Machine-learning estimates, not calculations

crystal & space group & system & theory & result \\
\hline
diamond cubic Si & Fd-3m & N on Si's site next to interstitial vanadium (V, which isn't a vacancy) & estimated DFT-HSE06 & binding energy (positive if they attract) (between neutral defects) 2.32 eV \\
zinc-blende InP & - & C on P's site next to F on P's site & ML-HSE06 & binding energy (positive if they attract) (C_P(-1) + F_P(0) → C_P–F_P(-1)) 0.24 eV \\
Hf0.5Zr0.5O2 in hafnia's polar orthorhombic form, with Hf and Zr in alternate (001) planes & - & Be_Hf-Y_Hf complex & estimated HSE06 & pair binding energy for a Fermi level at the host's own trapped hole's level 1.2 eV \\
crystalline InGaZnO4, with Ga and Zn ordered in rows & - & nearest-neighbor pair of nitrogen replacing an oxygen atom and beryllium on the zinc site & ML-estimated HSE06 & binding energy (attraction positive) for Be_Zn(0) + N_O(0) → Be_Zn–N_O(0) -0.01 eV \\
bulk hexagonal BN & - & F_N-Ge_B complex & surrogate HSE06 & neutral complex dissociation energy 3.36 eV \\
hexagonal La2O3 & - & Ge on La's site next to interstitial N & estimated HSE06 & fixed-charge binding energy for Ge_La(-3) + N_i(-1) → Ge_La–N_i(-4) 0.32 eV \\
4H-SiC & P63mc & Cl on C's site next to W on Si's site & ML-predicted HSE06 & binding energy at E_F = the valence band's top -2.02 eV \\
wurtzite GaN & P63mc & nearest-neighbor pair of an extra, interstitial C atom and Hf substituting for Ga & estimated HSE06 & binding energy evaluated at mid-gap 0.17 eV \\
ferroelectric orthorhombic HfO2 & - & Na at an interstitial site in the first coordination shell of an extra N atom between lattice sites & ML-estimated HSE06 & binding energy, neutral complex from neutral partners 3.52 eV \\
wurtzite AlN & - & complex of Ti at a site normally held by Al and Cl on the N sublattice at nearest-neighbour separation & estimated HSE06 & E_B (neutral) 1.46 eV \\
zinc-blende GaSb & - & Na interstitial beside Y in place of one Ga atom & ML-predicted HSE06 & binding energy for all-neutral constituents 0.11 eV \\
β-Ga2O3 & - & single F interstitial immediately neighbouring one Be atom in place of a host Ga atom & ML-estimated HSE06 & binding energy (Fermi level at mid-gap) -0.08 eV \\